Machine-learning estimates, not calculations

cubic NbO (110) on a cubic HoTe (100) substrate | ML-predicted r²SCAN+rVV10 | work of separation: 1.5 J/m²
cubic BeSe (110) on a cubic pyrochlore Ca2Ta2O7 (110) substrate | ML-predicted r²SCAN+rVV10 | work of separation: 1 J/m²
orthorhombic Zr3AlN (001) on a trigonal CaMg2As2 (0001) substrate | ML-predicted r²SCAN+rVV10 (remark: this method failed a lab check: work of separation) | work of separation: 1.4 J/m²
orthorhombic LaRh (111) on a tetragonal TiH2 (112) substrate | ML-predicted r²SCAN+rVV10 | work of separation: 2.2 J/m²
tetragonal WSi2 (110) on a cubic GaN (110) substrate | ML-predicted r²SCAN+rVV10 (remark: this method failed a lab check: work of separation) | work of separation: 2.3 J/m²
B2 PrCd (100) on a tetragonal SrMoO4 (001) substrate | ML-predicted r²SCAN+rVV10 (remark: this method failed a lab check: work of separation) | work of separation: 2.3 J/m²
I41md NbAs(001) on Pm-3m Ni3Ge(100) | ML-predicted r²SCAN+rVV10 | work of separation: 5.1 J/m²
P63mc CdSe(0001)A on F-43m ZnTe(111)A | ML-predicted r²SCAN+rVV10 | work of separation: 0.8 J/m²